Predictions of a model fitted to DFT for materials that may not exist (not calculations).

When As$_{4}$K$_{2}$Mo$_{3}$O$_{20}$ [C2/c, no. 15] is calculated with ML-r2SCAN, the electronic permittivity is 3.26.

We ran ML-r2SCAN on Pb$_{3}$Ru on top of amorphous Al$_{2}$O$_{3}$ (remark: a learned potential made the glass; this method failed a lab check) and found that its effective work function is 4.08 eV.

When NbSSe [P321, no. 150] is calculated with ML-r2SCAN+rVV10, the formation energy is -1.11 eV/atom.

When the (10-12) surface of PdRuSr [P6$_{3}$/mmc, no. 194] is calculated with ML-r2SCAN, the surface energy is 0.92 J/m2.

When Ga$_{3}$MgPd$_{4}$Y$_{2}$ [P-4m2, no. 115] is calculated with ML-r2SCAN, the formation energy is -0.80 eV/atom.

When PtS$_{5}$Zr$_{2}$ [I4$_{1}$md, no. 109] is calculated with ML-r2SCAN+rVV10, the predicted band gap is 0.00 eV.

We ran ML-r2SCAN+rVV10 on non-crystalline Se$_{73}$Ge$_{20}$As$_{7}$ (remark: a learned potential made the glass) and found that its Young's modulus is 13.2 GPa.

We ran ML-r2SCAN on Mn3NiW2 [Cmmm] and found that its formation energy is 0.09 eV/atom.

We ran ML-r2SCAN+rVV10 on amorphous Si79Sr11Nb10 oxynitride with 79% N (remark: a learned potential made the glass) and found that its Young's modulus is 168 GPa.

When InAs0.0625P0.9375/GaSb on InP(001) is calculated with ML-HSE06+SOC (remark: this method failed a lab check), the electron barrier from the first layer into the second is 0.58 eV.

We ran ML-r2SCAN on BC$_{13}$NaSi$_{15}$ [C2/m, no. 12] and found that its electronic permittivity by r2SCAN is 6.87.

We ran ML-r2SCAN+rVV10 on Al(001) on ZnO(11−20) (wurtzite structure) (remark: this method failed a lab check) and found that its work of separation is 1.70 J/m².

We ran ML-r2SCAN on a learned potential's paths on interstitial titanium diffusion in Ge$_{2}$Ti$_{3}$ [P4/mbm, no. 127] (path: the easiest) and found that its migration barrier is 0.38 eV.

We ran ML-r2SCAN+rVV10 on two-layer Nb$_{2}$AgTe$_{4}$ (remark: this method failed a lab check) and found that its work of separation is 0.449 J/m².

We ran ML-r2SCAN on the (111) surface of TaPd2 [Cmcm] and found that its surface energy is 2.16 J/m2.

We ran ML-r2SCAN on Pb$_{3}$Ta on top of amorphous HfO$_{2}$ (remark: a learned potential made the glass; this method failed a lab check) and found that its effective work function is 4.14 eV.

We ran ML-r2SCAN+rVV10 on trigonal Sm$_{2}$O$_{2}$S(0001) deposited on hexagonal PtSb(10-10) (remark: this method failed a lab check) and found that its work of separation is 0.47 J/m².

When Co$_{2}$In$_{10}$Mn$_{5}$RuSc [Cmcm, no. 63] is calculated with ML-r2SCAN, the plasma frequency is 2.59 eV.

When Fd-3m La2Zr2O7(110) on P4/nmm Bi2OS2(001) is calculated with ML-r2SCAN+rVV10 (remark: this method failed a lab check), the work of separation is 0.42 J/m².

When YbPdAs [P-62m] is calculated with ML-r2SCAN, the bulk modulus is 100 GPa.

When orthorhombic Pd$_{2}$B(110) deposited on monoclinic ScTaO$_{4}$(11-1) is calculated with ML-r2SCAN+rVV10 with HSE06 band edges (remark: this method failed a lab check), the electron barrier is 1.77 eV.

When CaCeCsKTe$_{4}$ [P2$_{1}$2$_{1}$2$_{1}$, no. 19] is calculated with ML-r2SCAN+rVV10, the bulk modulus is 25.2 GPa.

When polar orthorhombic hafnia-structured HfO$_{2}$(110) covered by Co(0001) is calculated with ML-r2SCAN+rVV10 with HSE06 band edges, the electron barrier is 2.76 eV.

We ran ML-r2SCAN+U+rVV10 on Cl$_{3}$CsFFrZn [P6$_{3}$, no. 173] and found that its mean electron effective mass is 0.42 m_e.

When CrSbTe$_{3}$ [Pnma, no. 62] is calculated with ML-r2SCAN+rVV10, the hole mass is 0.62 m_e.

We ran ML-r2SCAN on LuPd on top of amorphous ZrO$_{2}$ (remark: a learned potential made the glass) and found that its unrelaxed work of separation is 3.35 J/m².

We ran ML-r2SCAN+rVV10 with HSE06 band edges on orthorhombic Sb$_{2}$Se$_{3}$(100) on a tetragonal ZnSnP$_{2}$(110) substrate and found that its valence offset (film less substrate) is -0.46 eV.

We ran ML-HSE06 on the Mn$_\text{In}$ defect in cubic Ge$_{2}$In$_{2}$O$_{7}$ (remark: further charges may be stable) and found that its transition level above valence band (+1/0) is 0.98 eV.

We ran ML-r2SCAN+rVV10 on C18H16BrNO2 [P-1] and found that its hole mass is 9.7 m_e.

When Ima2 Ba2In2O5(100) on P-4m2 CdZnTe2(100) [zincblende (110)] is calculated with ML-r2SCAN+rVV10 with HSE06 band edges, the valence offset (film less substrate) is -0.50 eV.

We ran ML-r2SCAN with HSE06 band edges on the AlGaN$_{2}$(0001)/Ru interface (remark: this method failed a lab check) and found that its electron barrier is 2.55 eV.

We ran ML-r2SCAN+rVV10 with HSE06 band edges on cubic TaC(100) deposited on hexagonal Al$_{5}$C$_{3}$N(0001) (remark: this method failed a lab check) and found that its electron barrier is 0.54 eV.